Machine-learning estimates, not calculations

Within ML-r2SCAN+rVV10, the TlSbTe2(0001) [R-3m]/La2O3(0001) [P-3m1] interface is found to have a work of separation of 0.21 J/m².
Fm-3m Na2S(110) on R-3m NiBr2(0001) was studied in ML-r2SCAN+rVV10, where its work of separation equals 0.26 J/m².
Fd-3m NdPt2(110) on Pm-3m K3OI(110) was studied in ML-r2SCAN+rVV10 (remark: this method failed a lab check: work of separation), where its work of separation equals 1.22 J/m².
the LaAsTe(001) [Pnma]/4H SiC(11-20) interface was studied in ML-r2SCAN+rVV10, where its work of separation equals 1.16 J/m².